Predictions of a model fitted to DFT for known or invented materials (not calculations).

ML-r2SCAN meta-GGA gives amorphous Nb62La27Cu11 oxide (remark: a learned potential made the glass) a static relative permittivity εr of 23.0.